# Output of a DFT surrogate for known or invented materials (not calculations)

At the ML-r²SCAN+rVV10 level, Sc3SbS3 [I4132, cubic] shows a mh* of 0.47 m_0.

According to ML-r²SCAN+rVV10, Na3Tl3CdCl8 [R-3m, rhombohedral] has a mh* of 1.16 m_0.

According to ML-r2SCAN, Sr2CrGaSb2O2 [P63mc, hexagonal] has a mh* of 0.75 m_0.

According to ML-r2SCAN, KSiVO5 [C2/c] has a mh* of 3.08 m_0.